Estimates for ideal, clean interfaces

At the estimated r2SCAN+rVV10 level, the Ta(110) [Im-3m]/ScNi2(111) [Fd-3m] interface shows a work of separation per unit area of 4.91 J/m^2.

According to estimated r2SCAN+rVV10, the InP(100) [F-43m]/SnO(001) [P4/nmm] interface has a work of separation per unit area of 0.46 J/m^2.

At the estimated r2SCAN+rVV10 level, the Nb3Se4(11-20) [P63/m]/CaH2(001) [Pnma] interface (remark: this method failed a lab check: work of separation) shows a work of separation per unit area of 0.62 J/m^2.

According to estimated r2SCAN+rVV10, the Mo2C(010) [Pbcn]/CsPbBr3(110) [Pm-3m] interface (remark: this method failed a lab check: work of separation) has a work of separation per unit area of 1.22 J/m^2.

According to estimated r2SCAN+rVV10, the Pd(100) [Fm-3m]/NiGe(011) [Pnma] interface has a work of separation per unit area of 3.47 J/m^2.

At the estimated r2SCAN+rVV10 level, Fe(110) bonded to CeO2(111) (remark: this method failed a lab check: a work of adhesion's change between two substrates) shows an interface separation energy of 2.25 J/m^2.

According to estimated r2SCAN+rVV10, the Mo2C(010) [Pbcn]/Ba3Nb2O8(0001) [R-3m] interface (remark: this method failed a lab check: work of separation) has a work of separation per unit area of 0.94 J/m^2.

According to estimated r2SCAN+rVV10, the Tb(0001) [P63/mmc]/NdCd(111) [Pm-3m] interface has a work of separation per unit area of 2.34 J/m^2.

According to estimated r2SCAN+rVV10, P63/mmc RhTe(10-10) on I4/mmm Cs2HgO2(110) (remark: this method failed a lab check: work of separation) has a work of separation per unit area of 0.33 J/m^2.

At the estimated r2SCAN+rVV10 level, Ni(111) bonded to TaN-terminated Ta2N(11−21) (remark: this method has passed no lab check, and failed one on pairs that react) shows an interface separation energy of 4.48 J/m^2.

According to estimated r2SCAN+rVV10, the VB(010) [Cmcm]/RbTmO2(0001) [R-3m] interface (remark: this method failed a lab check: work of separation) has a work of separation per unit area of 0.4 J/m^2.

At the estimated r2SCAN+rVV10 level, Pm-3m Ca3PN(100) on Pnma SrCaGe(100) shows a work of separation per unit area of 1.32 J/m^2.

At the estimated r2SCAN+rVV10 level, the Cu(110) [Fm-3m]/CsPbBr3(110) [Pm-3m] interface (remark: this method failed a lab check: work of separation) shows a work of separation per unit area of 0.71 J/m^2.

At the estimated r2SCAN+rVV10 level, the CdBr2(0001) [P63mc]/NdOBr(001) [P4/nmm] interface shows a work of separation per unit area of 0.2 J/m^2.

According to estimated r2SCAN+rVV10, Fm-3m TiN(100) on P63/mmc Ti2AlN(0001) has a work of separation per unit area of 3.18 J/m^2.

At the estimated r2SCAN+rVV10 level, the Pd3P2S8(0001) [P-3m1]/SrY2O4(100) [Pnma] interface shows a work of separation per unit area of 0.33 J/m^2.

According to estimated r2SCAN+rVV10, the WB2(0001) [P63/mmc]/Ni3Sn4(100) [C2/m] interface has a work of separation per unit area of 3.77 J/m^2.

According to estimated r2SCAN+rVV10, the MgPd(100) [Pm-3m]/W(111) [Im-3m] interface has a work of separation per unit area of 4.04 J/m^2.

According to estimated r2SCAN+rVV10, P63/mmc Ti(10-11) on Pm-3n Nb3Sn(100) has a work of separation per unit area of 4.28 J/m^2.

At the estimated r2SCAN+rVV10 level, the Al(100) [Fm-3m]/YB4(110) [P4/mbm] interface shows a work of separation per unit area of 2.72 J/m^2.

At the estimated r2SCAN+rVV10 level, the PdF4(010) [Fdd2]/GaN(10-10) [P63mc] interface shows a work of separation per unit area of 2.47 J/m^2.

At the estimated r2SCAN+rVV10 level, R-3m MoB2(10-11) on P63/mmc Mo2GaC(0001) shows a work of separation per unit area of 5.84 J/m^2.

According to estimated r2SCAN+rVV10, the FeAl6(001) [Cmcm]/Ir4Si5(10-1) [P21/m] interface has a work of separation per unit area of 2.86 J/m^2.

At the estimated r2SCAN+rVV10 level, the Zr3Si(100) [P42/n]/Ta2Se(001) [P4/nmm] interface shows a work of separation per unit area of 1.59 J/m^2.